NbSn2 on c-BN(001) by ML-r²SCAN with HSE06 band edges (remark: this method failed a lab check) → electron barrier height 3.07 eV
Ba7Zr(BO3)6 (space group R-3) by ML-r²SCAN → electron band mass 4.0 m_e
Mg5MnO4(YO3)2 (space group Pmc2_1) by ML-r²SCAN+U → enthalpy of formation -3.11 eV atom⁻¹
zinc-blende magnesium telluride, F_Te center by ML-r²SCAN+rVV10 with HSE06 band edges (remark: further charges may be stable) → (+/0) thermodynamic transition level above the valence band edge 2.34 eV
EuIn9Ni2Sn2Ir (space group P2/m) by ML-r²SCAN → estimated band-gap energy 0.00 eV
NiAl(110) on YPO4(100) (zircon structure) by ML-r²SCAN+rVV10 with HSE06 band edges → electron barrier height 3.42 eV
Ti-Si-Nb-Hf-O glass (cation ratio Ti:Si:Nb:Hf = 69:16:10:5) by ML-r²SCAN with HSE06's shift (remark: a learned potential made the glass; this method failed a lab check) → estimated Eg (Tauc) 4.15 eV
Rb2LiSrCl5 (space group Cmc21) by ML-r²SCAN+rVV10 → electron band mass 0.50 m_e
RbLiZrS3 (space group C2/c) by ML-HSE06 → estimated band-gap energy 2.63 eV
Zn(GaH4)2 (space group I4_122) by ML-r²SCAN → hole eff. mass 1.08 m_e
ML MoSSe (Se side down)/Au(100) by ML-r²SCAN+rVV10 → unrelaxed work of separation W_sep 0.73 J/m²
AlTaWO7 (space group Pnna), neutral V_W center, tungsten chemical potential at its upper limit by ML-r²SCAN → formation energy E_f 14.93 eV